Rough figures, taken from calculations and perturbed at random.

Note that the approximate r2SCAN+rVV10 with HSE06 band edges Schottky barrier Φn for LuVO4(110) contacted by CoB(001) (remark: this method failed a lab check: a barrier's change between two metals on one substrate) is 0.44 eV.
Evaluating the Schottky barrier Φn for GaGeTe(0001) contacted by K(110) (remark: this method failed a lab check: a barrier's change between two metals on one substrate) with approximate r2SCAN+rVV10 with HSE06 band edges gives about 0.46 eV.
Note on the Sn4As3/Si(111) interface (remark: this method failed its lab check): Schottky barrier Φn with approximate r2SCAN with HSE06 band edges is about 0.07 eV.
Applied to PbI2 monolayer on a CuZn(110) electrode (remark: this method failed a lab check: a barrier's change between two contacts, against spectra), approximate r2SCAN+rVV10 with HSE06 band edges gives the Schottky barrier Φn as -0.05 eV.
Modelling K(110)/ZrO2-terminated BaZrO3(001) with approximate r2SCAN+rVV10 with HSE06 band edges, one finds that the Schottky barrier Φn is -0.1 eV.
This section concerns CdSnAs2(110) contacted by Fe(110) (remark: this method failed a lab check: a barrier's change between two metals on one substrate), whose Schottky barrier Φn in approximate r2SCAN+rVV10 with HSE06 band edges is about -0.4 eV.
Approximate r2SCAN with HSE06 band edges Schottky barrier Φn for Ti2N on ZnS(110) (remark: this method failed its lab check): about 0.94 eV.
In the approximate r2SCAN+rVV10 with HSE06 band edges description of ZnSe(100) contacted by MoN(10-10) (remark: this method failed a lab check: a barrier's change between two metals on one substrate), the Schottky barrier Φn is 0.64 eV.
If you need the Schottky barrier Φn for I4/mcm CuAl2(110) on P-3m1 SrMg2Bi2(0001) (remark: this method failed a lab check: a barrier's change between two metals on one substrate), approximate r2SCAN+rVV10 with HSE06 band edges gives 0.51 eV.
Applied to WO3(001) contacted by Cr5B3(001) (remark: this method failed a lab check: a barrier's change between two metals on one substrate), approximate r2SCAN+rVV10 with HSE06 band edges gives the Schottky barrier Φn as -1.25 eV.
With approximate r2SCAN with HSE06 band edges, the Schottky barrier Φn for the ScCo/GaSb(110) interface (remark: this method failed its lab check) is about 0.21 eV.
For the conduction band offset (barrier for electrons) for the Ta0.6Y0.4O2.1–GaN interface (remark: a learned potential made the glass; this method failed a lab check: barrier for electrons), the approximate r2SCAN with hybrid band edges value is about 1.43 eV.
In the case of Rh(111)/MgO(110), the Schottky barrier Φn from approximate r2SCAN+rVV10 with HSE06 band edges is 3.42 eV.
